A fitted model's guesses for possibly hypothetical materials.

Calculations on Pt3Sn(111) on SiC(11−20) (4H structure) with ML-r2SCAN+rVV10 with HSE06 band edges yield an electron barrier of 1.74 eV.